{"formula": "intermetallic ScAgGa (10-13)", "sg": "P6_3/mmc", "xc": "ML-RPBE", "E_ads(H) from RPBE [eV]": -0.4}
{"formula": "intermetallic Au2In3Bi3 (112)", "sg": "Pmmm", "xc": "ML-RPBE", "*OH adsorption energy ΔE from RPBE [eV]": 0.3}
{"formula": "manganese chromium oxide (MnCr3O6)", "sg": "P2_1", "case": "(001) face", "xc": "ML-BEEF-vdW, on RPBE's structures", "adsorption energy ΔE_S calculated with the BEEF-vdW functional [eV]": -0.4}
{"formula": "W4SnGeIn2 (011)", "sg": "Pm", "xc": "ML-r2SCAN", "DFT-r2SCAN adsorption energy of atomic hydrogen [eV]": -0.8}
{"formula": "Sc11Ni60B6", "sg": "Im-3m", "case": "(110) surface", "xc": "ML-RPBE", "*OH adsorption energy ΔE from RPBE [eV]": -1.4}
{"formula": "intermetallic Hf3Pd (110)", "sg": "Fm-3m", "xc": "ML-r2SCAN", "DFT-r2SCAN adsorption energy of atomic hydrogen [eV]": -1.1}
{"formula": "Rh5InAl4", "sg": "P4/mmm", "case": "(110) surface", "xc": "ML-RPBE", "E_ads(Cl) from RPBE [eV]": -0.9}
{"formula": "intermetallic LaAu2Al3 (10-10)", "sg": "P6/mmm", "xc": "an ML model of the study of adsorption in HSE06+D4 (starting from r²SCAN's structures)", "energy of adsorption of sulfur from D4-corrected HSE06 [eV]": -2.6}
{"formula": "Sr6Al3V4Fe2N9 (001)", "sg": "Cm", "xc": "an ML model of the study of adsorption in HSE06+D4 (starting from r²SCAN's structures)", "energy of adsorption of chlorine from D4-corrected HSE06 [eV]": -2.7}
{"formula": "intermetallic Au3Hg (01-12)", "sg": "P-3m1", "xc": "ML-r2SCAN", "energy of adsorption of NH3 (r²SCAN meta-GGA) [eV]": -0.5}
{"formula": "barium strontium hafnium oxide (BaSrHf2O6)", "sg": "Fm-3m", "case": "(211) face", "xc": "an ML model of the study of adsorption in HSE06+D4 (starting from r²SCAN's structures)", "energy of adsorption of fluorine from D4-corrected HSE06 [eV]": -0.1}
{"formula": "intermetallic La4CoZn (331)", "sg": "F-43m", "xc": "ML-r2SCAN", "DFT-r2SCAN adsorption energy of atomic fluorine [eV]": -3.2}
{"formula": "gallium germanide (Ga3Ge2)", "sg": "Cmce", "case": "(100) face", "xc": "ML-r2SCAN", "DFT-r2SCAN adsorption energy of atomic hydrogen [eV]": 0.0}
{"formula": "Mn7Tl14Sn8Se2O28 (40-1)", "sg": "Cm", "xc": "an ML model of the study of adsorption in HSE06 (starting from r²SCAN+rVV10's structures)", "adsorption energy E_ads of CO calculated with the HSE06 hybrid functional [eV]": -0.4}
{"formula": "NaSb2In (10-13)", "sg": "P6_3/mmc", "xc": "an ML model of the study of adsorption in HSE06+D4 (starting from r²SCAN's structures)", "energy of adsorption of sulfur from D4-corrected HSE06 [eV]": -0.6}
{"formula": "Y4UCo2Ir4Pt (011)", "sg": "Pmc2_1", "xc": "ML-r2SCAN", "energy of adsorption of OH (r²SCAN meta-GGA) [eV]": -2.1}
{"formula": "intermetallic CaPt6 (113)", "sg": "P4/nbm", "xc": "ML-RPBE", "*OH adsorption energy ΔE from RPBE [eV]": 0.0}
{"formula": "AlB", "sg": "Cmcm", "case": "(001) surface", "xc": "an ML model of the study of adsorption in HSE06+D4 (starting from r²SCAN's structures)", "energy of adsorption of hydrogen from D4-corrected HSE06 [eV]": -0.6}
{"formula": "InSnSiN3 (11-20)", "sg": "P3m1", "xc": "ML-r2SCAN", "DFT-r2SCAN adsorption energy of atomic fluorine [eV]": -1.1}
{"formula": "tantalum niobium nickel arsenide (Ta4NbNiAs2)", "sg": "P2_1/m", "case": "(001) face", "xc": "ML-RPBE", "*CH3 adsorption energy ΔE from RPBE [eV]": 0.0}
{"formula": "Zr6Al10Cr15Rh16", "sg": "P-3m1", "case": "(10-10) surface", "xc": "ML-r2SCAN", "DFT-r2SCAN adsorption energy of atomic sulfur [eV]": -3.1}
{"formula": "LaCa2HgP3", "sg": "P63/mmc", "case": "(10-10) surface", "xc": "an ML model of the study of adsorption in HSE06+D4 (starting from r²SCAN's structures)", "ΔE_ads(CO) at the HSE06-D4 level [eV]": -0.7}
{"formula": "iron cobalt silicide (FeCoSi)", "sg": "F-43m", "case": "(100) face", "xc": "an ML model of the study of adsorption in HSE06+D4 (starting from r²SCAN's structures)", "ΔE_ads(HCOO) at the HSE06-D4 level [eV]": -2.4}
{"formula": "MgP4Ru", "sg": "Cmmm", "case": "(131) surface", "xc": "an ML model of the study of adsorption in HSE06 (starting from r²SCAN's structures)", "E_ad of S using HSE06 [eV]": -1.0}